Estimated by a model fitted to DFT

1. P4/mmm PdHg(101) on Fm-3m Ca(111): ML-r2SCAN+rVV10 separation work 2.11 J/m^2
2. TiRu(100)/SnS₂(0001): ML-r2SCAN+rVV10 (remark: this method failed a lab check: work of separation) separation work 4.05 J/m^2
3. NiGe(101)/La₂SiO₅(100): ML-r2SCAN+rVV10 (remark: this method failed a lab check: work of separation) separation work 0.99 J/m^2
4. Fm-3m Pd(110) on P21/c Pt5Se4(001): ML-r2SCAN+rVV10 separation work 2.18 J/m^2
5. BaZrO₃(100)/PdP₂O₆(010): ML-r2SCAN+rVV10 separation work 0.78 J/m^2
6. Pm-3m LuMg(110) on Pm-3m NbIr3(100): ML-r2SCAN+rVV10 separation work 4.82 J/m^2
7. NiSi₂(110)/TaON(100): ML-r2SCAN+rVV10 (remark: this method failed a lab check: work of separation) separation work 0.85 J/m^2
8. Ni(001)/Li-terminated LiAlO₂(101) (γ-LiAlO2 type) stack: ML-r2SCAN+rVV10 (remark: this method failed a lab check: a work of adhesion's change between two substrates) ideal work of separation (W_sep) 0.96 J/m^2